Surrogate-model predictions for known or invented materials (not first-principles results).

With ML-r2SCAN, we obtain for NaSiHg₅Pd₈ (P6/mmm) a phonon-limited resistivity at 300 K of 12.9 μΩ cm.
Calculations on Sc₃Ti₆Be₃₄Zn₂₇Tc₄ (R3̄m) with ML-r2SCAN yield a phonon-limited resistivity at 300 K of 42.4 μΩ cm.
With ML-PBEsol + spin-orbit coupling, we obtain for thallium monotelluride (Fm3̄m) a phonon-limited resistivity at 300 K of 26.3 μΩ cm.
Calculations on Ba12Tm3Pt4N4 (P21/c) with ML-r2SCAN yield a phonon-limited resistivity at 300 K of 154 μΩ cm.